Within ML-HSE, O6 Ta1 Ti1 Y1 (P2₁/c) is found to have a predicted E_gap of 5.16 eV.